AgZn2TlSe4 in I-42m was studied in ML-HSE06+D3, where its estimated energy gap equals 1.01 eV. Within ML-HSE06, Sc₂PbO₂ in #139 is found to have an estimated energy gap of 0.00 eV. Zn₁₆PbGe₁₅Sb₃₁F in #1 was studied in ML-HSEsol, where its estimated energy gap equals 0.33 eV. Within ML-evGW0, MgBe₂Se₃ in #36 is found to have an estimated energy gap of 5.19 eV. Within ML-GW (G0W0 from r2SCAN), TlLa₅S₈ in #82 is found to have an estimated energy gap of 2.62 eV. Within ML-HSE06, Re₂OsIr in #25 is found to have an estimated energy gap of 0.00 eV. Am₂SiO₅ in #5 was studied in ML-GW (G0W0 from r2SCAN), where its estimated energy gap equals 2.47 eV. Within ML-HSE06, Cu₂Cr₃TaS₈ in #5 is found to have an estimated energy gap of 0.56 eV.